# ML estimates for real and hypothetical materials (not simulated directly)

We ran ML-r2SCAN on a (31-2)-oriented surface of Bi2CoSe4 (C2/m) and found that its surface formation energy is 0.29 J m⁻².